# Properties predicted by machine learning (not simulated directly)

Calculations on a film of MgMoN₂(0001) on Tl₂PtCl₆(111) with ML-r²SCAN+rVV10 with HSE06 band edges yield a valence offset (film less substrate) of 2.18 eV.
Calculations on a film of monoclinic MoO<sub>2</sub>(10-1) on tetragonal BaTiO<sub>3</sub>(100) with ML-r²SCAN+rVV10 with HSE06 band edges (remark: this method failed a lab check) yield an electron barrier of 0.95 eV.
Calculations on Cs<sub>2</sub>AgScI<sub>6</sub> in Fm-3m, #225 with ML-r²SCAN+rVV10 yield an estimated band gap of 2.22 eV.
With ML-r²SCAN, we obtain for AgAu<sub>6</sub>Al<sub>2</sub> in C2/m, #12 an estimated band gap of 0.00 eV.
With ML-r²SCAN+rVV10, we obtain for the (110) surface plane of CaGa<sub>2</sub>S<sub>4</sub> in P-42m, #111 a surface energy of 0.57 J/m².
With ML-r²SCAN+rVV10 with HSE06 band edges, we obtain for a film of trigonal NiTe<sub>2</sub>(0001) on cubic CdTe(110) (remark: this method failed a lab check) an electron barrier of 0.50 eV.
Calculations on NaIn(CO3)2 in R-3 with ML-r²SCAN yield a shear modulus of 34.9 GPa.
With ML-r²SCAN+rVV10, we obtain for K<sub>14</sub>H<sub>14</sub>IN<sub>3</sub>O<sub>3</sub>S in P-1, #2 a mean electron mass of 0.54 electron masses.